According to ML-DFT-r2SCAN, the (011) surface of TaCoHf2 in Amm2 has a surface energy σ of 2.19 J/m2.
According to ML-DFT-r2SCAN, the Y4Mg3Co(100) surface in P4/mmm, tetragonal has a surface energy σ of 1.14 J/m2.
At the ML-DFT-r2SCAN level, the Au4ZnIn(011) surface in Imma, orthorhombic shows a surface energy σ of 0.73 J/m2.
According to ML-r²SCAN+U+rVV10, the Ca6MgVCl16(010) surface in Fddd, orthorhombic has a surface energy σ of 0.40 J/m2.
According to ML-DFT-r2SCAN, the (0001) surface of Pb3Sn4O14 in R-3m has a surface energy σ of 0.99 J/m2.
According to ML-DFT-r2SCAN, the Au5Ru3(104) surface in P4/mmm, tetragonal has a surface energy σ of 1.16 J/m2.
According to ML-DFT-r2SCAN, the HfCa3N2(010) surface in Amm2, orthorhombic has a surface energy σ of 0.76 J/m2.
At the ML-DFT-r2SCAN level, the Cr3Fe2Si2(11-20) surface in R3m, rhombohedral shows a surface energy σ of 2.23 J/m2.
At the ML-DFT-r2SCAN level, the BaMg3(131) surface in Cmcm, orthorhombic shows a surface energy σ of 0.58 J/m2.
At the ML-DFT-r2SCAN level, the Sr4PdGa(110) surface in C2/c, monoclinic shows a surface energy σ of 0.49 J/m2.
At the ML-r²SCAN+rVV10 level, the Sc3InO7(110) surface in Cmc2_1, orthorhombic shows a surface energy σ of 1.19 J/m2.
At the ML-DFT-r2SCAN level, the AlHfTa5O16(100) surface in P2, monoclinic shows a surface energy σ of 1.30 J/m2.
At the ML-DFT-r2SCAN level, the (10-1) surface of Ru3Al3Ge2 in P-1 shows a surface energy σ of 1.68 J/m2.
According to ML-DFT-PBEsol, the TaWMo(112) surface in Imma, orthorhombic has a surface energy σ of 3.37 J/m2.
At the ML-DFT-r2SCAN level, the Ba3Ag4Au4(114) surface in Immm, orthorhombic shows a surface energy σ of 0.60 J/m2.
According to ML-DFT-r2SCAN, the (10-1) surface of TaFeMn4Pt6B6 in Pm has a surface energy σ of 1.97 J/m2.
According to ML-DFT-r2SCAN, the (101) surface of V4PAs in P42/nmc has a surface energy σ of 1.92 J/m2.
According to ML-DFT-r2SCAN, the (001) surface of Sr2BiMnO6 in P-1 has a surface energy σ of 0.79 J/m2.
According to ML-DFT-r2SCAN, the SrMn2Y2Ge3(102) surface in P4mm, tetragonal has a surface energy σ of 1.09 J/m2.
According to ML-DFT-r2SCAN, the Tl2PaTe3O12(01-117) surface in R-3m, rhombohedral has a surface energy σ of 0.55 J/m2.
At the ML-DFT-r2SCAN level, the Hf3B2(111) surface in P4/mbm, tetragonal shows a surface energy σ of 2.54 J/m2.
According to ML-r²SCAN+rVV10, the RbTl3Sn4O6(21-1) surface in P2_1, monoclinic has a surface energy σ of 0.40 J/m2.
According to ML-DFT-r2SCAN, the (101) surface of Zr2Nb2O9 in I41/amd has a surface energy σ of 0.82 J/m2.
At the ML-DFT-r2SCAN level, the ZrCoRuAl(100) surface in P2_1/c, monoclinic shows a surface energy σ of 2.22 J/m2.
According to ML-DFT-r2SCAN, the BaMg4Pd(100) surface in Pmma, orthorhombic has a surface energy σ of 0.69 J/m2.
According to ML-DFT-r2SCAN, the YTa7O19(10-10) surface in P-6c2, hexagonal has a surface energy σ of 1.25 J/m2.
According to ML-r²SCAN+rVV10, the C5H6MnN8(131) surface in Fdd2, orthorhombic has a surface energy σ of 0.26 J/m2.
At the ML-DFT-r2SCAN level, the Pu2Ni3B(10-12) surface in P6_3/mmc, hexagonal shows a surface energy σ of 1.53 J/m2.
At the ML-DFT-r2SCAN level, the (110) surface of SnSi15F64 in P-43m shows a surface energy σ of 0.07 J/m2.
According to ML-DFT-r2SCAN, the LiMnGe4(114) surface in I4/mcm, tetragonal has a surface energy σ of 0.72 J/m2.
At the ML-DFT-r2SCAN level, the Rb12Ti2Bi2Cl3O14(001) surface in Cm, monoclinic shows a surface energy σ of 0.29 J/m2.
At the ML-DFT-r2SCAN level, the Cu2PtSn4(010) surface in C2/m, monoclinic shows a surface energy σ of 0.84 J/m2.